Surrogate-model predictions

diamond-cubic germanium (space group Fd-3m, #227), Li-Li pair (Li_Ge–Li_i) / ML-predicted hybrid DFT (HSE06) (remark: shallow levels aren't counted) / (0/-2) defect level above the top of the valence band: 0.27 eV